Surrogate-model predictions

According to ML-predicted HSE06, Y substituting for Si paired with Br occupying one N site at nearest-neighbour distance in beta-Si3N4 has a reaction energy gain for Br_N(0) + Y_Si(-1) → Br_N–Y_Si(-1) of 0.59 eV.

At the ML-HSE06 level, sodium in place of one calcium atom beside iodine substituting for fluorine in fluorite CaF2 shows a binding energy of the +4 complex of 1.66 eV.